Estimated by a model fitted to DFT

Mn at a site normally held by Zr directly beside Zn on the Zr sublattice in monoclinic ZrO2 in P21/c was studied in surrogate HSE06, where its binding energy (positive if they attract) (between neutral defects) equals 0.71 eV. Within surrogate HSE06, the Ca_B-Ca_B pair in cubic BN (remark: shallow levels aren't counted) is found to have a +2/+1 thermodynamic level (from VBM) of 0.29 eV. Y on the Cd sublattice next to Cl occupying one Te site in zinc-blende CdTe in F-43m was studied in surrogate HSE06 (remark: shallow levels aren't counted), where its +2/0 level relative to the VBM equals 1.32 eV. A complex of bismuth at a carbon site and a fluorine interstitial in 4H-SiC in P63mc was studied in estimated HSE06 (remark: shallow levels aren't counted), where its energy of the +1/0 transition above the valence band top equals 0.79 eV. F_Ti bound to a nearest-neighbour Ti vacancy in Ti (hcp) was studied in surrogate r2SCAN, where its energy barrier for diffusion (excluding formation) equals 1.13 eV. Within surrogate HSE06, S_F bound to a nearest-neighbour F vacancy carrying total charge +2 in fluorite CaF2 is found to have a diffusion barrier of 1.74 eV. Within surrogate HSE06, interstitially diffusing Zn [0] in Ga2O3 in C2/m (β-phase) is found to have a migration enthalpy of 0.43 eV. Within ML-estimated HSE06, Co at an interstitial site adjacent to Se on the N sublattice in wurtzite AlN (remark: shallow levels aren't counted) is found to have a (+2/+1) level measured from the valence band maximum of 3.79 eV. Within ML-estimated r2SCAN, Cu atom at an interstitial site in charge state +2 in Al2O3 (θ-phase) is found to have a hopping barrier for long-range diffusion of 0.33 eV. Within ML-predicted HSE06, diffusing As interstitials carrying total charge +1 in ZnTe in F-43m (zinc-blende) is found to have a hopping barrier for long-range diffusion of 0.52 eV. Within estimated HSE06, the C_O-Na_Zr pair in HfZrO4 in Pc (an ordered alloy) is found to have a binding energy in the neutral charge state of 7.47 eV. A Na interstitial beside a N atom occupying an O site in bixbyite In2O3 was studied in estimated HSE06, where its binding energy of the complex formed via N_O(+2) + Na_i(+1) → N_O–Na_i(+3) equals -0.55 eV.